Properties predicted by machine learning for materials that may not exist (not first-principles results)

compound; space group; method; result
orthorhombic GePrCuSe3; Pnma; ML-r2SCAN+rVV10; mh 0.98 m0
orthorhombic Zr6AgZn5; Immm; ML-r2SCAN meta-GGA; plasma frequency ωp 2.54 eV